orthorhombic Cu2Rb2TeS(112) surface (Immm); ML-r2SCAN+D4; ionization energy 3.60 eV
monoclinic TiZnSbP(111) surface (Cc); ML-r2SCAN; ionization energy 4.75 eV
Bi2O3 (Fdd2), (100) surface; ML-r2SCAN; ionization energy 5.07 eV
triclinic Ag2B4O7(112) surface (P-1); ML-r2SCAN; ionization energy 5.99 eV
Li4ScCl7 (P-1), (011) surface; ML-r2SCAN; ionization energy 7.78 eV
orthorhombic Ga2Be4As3Cl5(010) surface (Pmm2); ML-r2SCAN; ionization energy 5.97 eV
Fr3CsMg4Zn12P12 (P4/mmm), (201) surface; ML-r2SCAN; ionization energy 3.52 eV
monoclinic Ga2Ba3Sb4(001) surface (C2/c); ML-r2SCAN; ionization energy 3.64 eV
tetragonal PaYO4(112) surface (I4_1/amd); ML-r2SCAN; ionization energy 6.64 eV
orthorhombic CdCa2AsP(130) surface (Cmc2_1); ML-r2SCAN; ionization energy 3.68 eV
cubic NiBa2TeO6(111) surface (Fm-3m); ML-r2SCAN+rVV10; ionization energy 4.59 eV
orthorhombic Cd2RbF5(001) surface (Immm); ML-r2SCAN; ionization energy 6.64 eV
monoclinic MgBAsO5(12-1) surface (P2_1/c); ML-r2SCAN; ionization energy 7.47 eV
orthorhombic AgYCaTeSe2(131) surface (Cmcm); ML-r2SCAN; ionization energy 4.89 eV
monoclinic BaSb2Se4(10-1) surface (C2/m); ML-r2SCAN+rVV10; ionization energy 4.96 eV
orthorhombic TiCdO3(010) surface (Amm2); ML-r2SCAN; ionization energy 6.66 eV
monoclinic MoHg3O4(010) surface (C2/c); ML-r2SCAN+U; ionization energy 6.31 eV
CsRbMnCl4 (P4/nmm), (001) surface; ML-r2SCAN+U+rVV10; ionization energy 5.45 eV
orthorhombic Rb5SbO4F2(111) surface (Amm2); ML-r2SCAN; ionization energy 3.67 eV
orthorhombic FeTe2(101) surface (Pnnm); ML-r2SCAN; ionization energy 4.62 eV
SrAgBr2Cl (P21/m), (010) surface; ML-r2SCAN+rVV10; ionization energy 6.43 eV
monoclinic Al6Ga3Sb5As4(910) surface (C2); ML-r2SCAN+rVV10; ionization energy 5.17 eV
PbFe2O5 (Cmcm), (011) surface; ML-r2SCAN; ionization energy 6.06 eV
monoclinic SnCdAg2Te2Se2(100) surface (C2); ML-r2SCAN+rVV10; ionization energy 5.20 eV